Q: What does ML-r2SCAN give for H6O11Zr4 (C2, monoclinic)?
A: The Tr(κ_L)/3 of the isotopically pure material at 300 K (BTE, r2SCAN functional) is 4.2 W/(m K).

Task: estimate the ML-r2SCAN result for the (111) facet of Al3C3Ta4W2 (C2/c, monoclinic).
Answer: ΔE_CO* (r2SCAN) -2.38 eV

Task: estimate the ML-r2SCAN result for the (21-34) facet of tristrontium tellurate (R-3, rhombohedral).
Answer: IP 4.11 eV

Task: estimate the ML-r2SCAN result for the (111) surface of VMg (Fm-3m).
Answer: WF 3.78 eV

Q: What does ML-HSE06 give for KRbCd3Ga2SiAs6 (P1)?
A: The estimated band gap is 1.01 eV.

Q: What does ML-r2SCAN+rVV10 give for monolayer TiS3 on PdTe2?
A: The unrelaxed W_sep is 0.32 J m-2.

Q: What does ML-r2SCAN+rVV10 give for a-Zr0.37Y0.36Ti0.27O1.82 (remark: a learned potential made the glass)?
A: The density (d) is 5.03 g cm⁻³.

Task: estimate the ML-r2SCAN result for Rh2RuSc4 (R-3m, rhombohedral).
Answer: formation enthalpy -0.74 eV per atom

Task: estimate the ML-r2SCAN and r2SCAN+rVV10 result for Hg2MgSSe2 (P3, trigonal).
Answer: clamped-ion dielectric permittivity ε(∞) 7.41

Q: What does ML-r2SCAN+rVV10 with HSE06 band edges give for I4/mmm SrO2(001) on P3121 Th(10-10)?
A: The VBO (SrO2 − Th) is -1.33 eV.

Task: estimate the ML-r2SCAN result for Y2ScCrS6 (P21/c).
Answer: G-modulus 44.6 GPa

Task: estimate the ML-r2SCAN+rVV10 result for a-Ga30Se47Si23 (remark: a learned potential made the glass).
Answer: formation energy E_f -0.37 eV per atom

Q: What does ML-r2SCAN with HSE06's shift give for a-As17Se40Zn43 (remark: a learned potential made the glass; this method failed a lab check)?
A: The estimated E_g (Tauc) is 1.78 eV.

Task: estimate the ML-r2SCAN+rVV10 with HSE06 band edges result for Gd3BiO3(100) with an AgAlSe2(101) overlayer (remark: 4f levels left out).
Answer: VBO (AgAlSe2 − Gd3BiO3) -2.31 eV

Q: What does ML-HSE06 give for O8SiTiZn4 (Pnma, orthorhombic)?
A: The clamped-ion dielectric permittivity ε(∞) is 3.56.

Q: What does an ML model of a dielectric-dependent hybrid + SOC give for the junction between SrZr0.25Hf0.75O3 and AgNbO3, strained to LaAl0.25Sc0.75O3 (001) (remark: this method failed a lab check)?
A: The CBO (AgNbO3 − SrZr0.25Hf0.75O3) is -2.71 eV.

Task: estimate the ML-r2SCAN result for F48In7Li7Rb16Sn (R-3, rhombohedral).
Answer: electron effective mass 0.72 m_0

Q: What does ML-r2SCAN give for Co10GaNi5Si2Y (Immm, orthorhombic)?
A: The G-modulus is 78 GPa.

Task: estimate the ML-r2SCAN result for the (310) facet of CaHo2Mg2 (P4/mbm, tetragonal).
Answer: WF 3.20 eV

Task: estimate the ML-r2SCAN with HSE06 band edges result for N-terminated diamond(111) contacted by Mo (remark: this method failed a lab check).
Answer: Schottky barrier Φ_n 2.82 eV

Task: estimate the ML-RPBE result for the (100) surface of CaPt8Al4 (I4/mmm).
Answer: N adsorption energy (RPBE) 0.49 eV

Task: estimate the ML-HSE06 result for Y2NiTiO6 (P21/c).
Answer: ε_s 22.9

Task: estimate the ML-r2SCAN+U result for ordered Cu2Ge0.25Si0.75O4 (P-4m2, tetragonal).
Answer: bulk modulus K 128 GPa

Task: estimate the ML-r2SCAN+rVV10 result for the (100) facet of In2Se4Sn (C2/m, monoclinic).
Answer: IP 4.82 eV

Q: What does ML-r2SCAN with HSE06 band edges give for β-Ga2O3(001) contacted by La2Ni3 (remark: this method failed a lab check)?
A: The Schottky barrier Φ_n is -0.09 eV.

Task: estimate the ML-r2SCAN+rVV10 result for the (11-1) facet of C12H8Hg2Br4N6 (P-1, triclinic) (from the bulk band edges).
Answer: IP 6.62 eV

Q: What does ML-r2SCAN+rVV10 with HSE06 band edges give for LaH2(110)/InSb(111)B, lattice match 2 (remark: this method failed a lab check)?
A: The Schottky barrier Φ_n is -0.24 eV.

Task: estimate the ML-r2SCAN result for Ir in Ru at 800 K.
Answer: grain-boundary segregation free energy ΔG_seg -0.15 eV

Q: What does ML-r2SCAN give for Ag2CdSnO2S2 (Fmm2)?
A: The formation enthalpy is -0.71 eV per atom.

Task: estimate the ML-r2SCAN+rVV10 result for La4RhTe3 (Pm-3m).
Answer: bulk modulus K 60 GPa

Task: estimate the ML-r2SCAN+rVV10 with HSE06 band edges result for MgO(100) with a CaS(100) overlayer, lattice match 2.
Answer: VBO (CaS − MgO) 1.16 eV

Task: estimate the ML-r2SCAN result for Be8Pt2Ta3 (P-1, triclinic).
Answer: plasma energy ħω_p 3.18 eV